Estimated by a model fitted to DFT

formula  functional  remark  work of separation [J/m²]
orthorhombic perovskite-structured LaGaO$_{3}$(010) covered by Y(0001)  estimated r2SCAN+rVV10  this method failed a lab check: a work of adhesion's change between two substrates  3.86
SiO$_{2}$(001) (α-cristobalite type) covered by Pb(111)  estimated r2SCAN+rVV10  this method failed a lab check: a work of adhesion's change between two substrates  0.85
hexagonal TaSi$_{2}$(10$\bar{1}$0) deposited on tetragonal Ti$_{5}$Si$_{4}$(101)  estimated r2SCAN+rVV10  -  3.77
WC-type ZrTe(10$\bar{1}$0) deposited on rhombohedral LaSb$_{5}$O$_{12}$(10$\bar{1}$4)  estimated r2SCAN+rVV10  this method failed a lab check: work of separation  0.29
hexagonal AuSn(0001) deposited on cubic ZnS(111)A  estimated r2SCAN+rVV10  this method failed a lab check: work of separation  1.22
rhombohedral Bi(0001) deposited on cubic MgAu(110)  estimated r2SCAN+rVV10  -  0.83
hexagonal Zr(0001) deposited on hexagonal LaCu$_{2}$(10$\bar{1}$1)  estimated r2SCAN+rVV10  -  2.71
Pa-3 PdAs2(110) on I41md NbP(101)  estimated r2SCAN+rVV10  -  2.81
rhombohedral B$_{13}$C$_{2}$(0001) deposited on monoclinic MoO$_{2}$(10$\bar{1}$)  estimated r2SCAN+rVV10  -  3.97
tetragonal Ni$_{2}$B(101) deposited on orthorhombic NbB(010)  estimated r2SCAN+rVV10  -  5.26
β-Zr$_{2}$N$_{2}$S(0001) deposited on orthorhombic Pb$_{3}$O$_{4}$(110)  estimated r2SCAN+rVV10  -  0.77
orthorhombic Ni$_{2}$Ge(101) deposited on tetragonal Y$_{2}$BiO$_{2}$(103)  estimated r2SCAN+rVV10  -  1.72